These calculated values have been blurred a little, so none is exact.

For the Cu interstitial at the interface between GaAs and the Ge(001) substrate (1.55×10¹⁴ per cm²) (remark: another sort of site lies lower), the interface segregation energy with respect to a bulk-like site in GaAs at the approximate HSE level of theory is about -0.31 eV.
For the interface segregation energy with respect to a bulk-like site in Al₀.₂₅Ga₀.₇₅N of Sn incorporated on Al or Ga sites at the Al₀.₂₅Ga₀.₇₅N/GaN(0001) heterojunction interface (2.85×10¹⁴ per cm²), approximate HSE yields -0.06 eV.
Approximate r²SCAN interface segregation energy with respect to a bulk-like site in GaSb for the InAs/GaSb(001) heterostructure with an interfacial Sb atom replaced by Te (1.33×10¹⁴ per cm²): -0.18 eV.
For the energy of segregation from the germanium interior to the interface of the Cu interstitial at the interface between Si₀.₅Ge₀.₅ and the Ge(001) substrate (1.55×10¹⁴ per cm²) (remark: another sort of site lies lower; the alloy is an ordered stand-in), approximate HSE yields -0.3 eV.
In approximate r²SCAN, the interface segregation energy with respect to a bulk-like site in Si₀.₅Ge₀.₅ associated with Se substituting for Ge or Si at the Si₀.₅Ge₀.₅/Si(110) heterointerface (1.19×10¹⁴ per cm²) (remark: the alloy is an ordered stand-in) is 0.0 eV.
With approximate r²SCAN, the interface segregation energy with respect to a bulk-like site in Si₀.₇₅Ge₀.₂₅ for Pb substituting for Ge or Si at the Si₀.₇₅Ge₀.₂₅/Si(001) heterointerface (1.69×10¹⁴ per cm²) (remark: the alloy is an ordered stand-in) is -0.06 eV.
As for the Al₀.₂₅Ga₀.₇₅N/GaN(0001) heterostructure with an interfacial N atom replaced by P (2.85×10¹⁴ per cm²), the interface segregation energy with respect to a bulk-like site in Al₀.₂₅Ga₀.₇₅N with approximate HSE comes out at -0.3 eV.
When Mg in place of Al, Ga or In at the interface of In0.5Al0.5As on In0.5Ga0.5As(001) (1.44×10¹⁴ per cm²) is treated with approximate r²SCAN, the interface segregation energy with respect to a bulk-like site in In₀.₅Al₀.₅As is about -0.12 eV.
Q: What is the approximate r²SCAN energy of segregation from the germanium interior to the interface for Bi in place of Ge or Si at the interface of Si0.5Ge0.5 on Ge(001) (1.55×10¹⁴ per cm²) (remark: the alloy is an ordered stand-in)? A: about -0.15 eV.
For reference, the approximate r²SCAN interface segregation energy with respect to a bulk-like site in GaN for interstitial F at the In₀.₂₅Ga₀.₇₅N/GaN(0001) interface (0.95×10¹⁴ per cm²) is -0.6 eV.
The predicted energy of segregation from the germanium interior to the interface for substitutional Be on Ge or Si sites at the Ge/Si(001) interface (1.69×10¹⁴ per cm²), using approximate HSE, is about 0.26 eV.
This section concerns the Cu interstitial at the interface between Si₀.₇₅Ge₀.₂₅ and the Si(001) substrate (0.84×10¹⁴ per cm²) (remark: the alloy is an ordered stand-in), whose energy of segregation from the silicon interior to the interface in approximate r²SCAN is about -0.01 eV.
Modelling S substituting for Ge or Si at the Si₀.₅Ge₀.₅/Si(111) heterointerface (1.95×10¹⁴ per cm²) (remark: the alloy is an ordered stand-in) with approximate r²SCAN, one finds that the energy of segregation from the silicon interior to the interface is about -0.10 eV.
With exchange and correlation described by approximate r²SCAN, the energy of segregation from the silicon interior to the interface for interstitial fluorine at the interface of germanium grown on (110)-oriented silicon (1.59×10¹⁴ per cm²) is 0.05 eV.
The table lists the approximate r²SCAN energy of segregation from the germanium interior to the interface for interstitial sodium at the interface of germanium grown on (001)-oriented silicon (0.84×10¹⁴ per cm²) as about -0.17 eV.
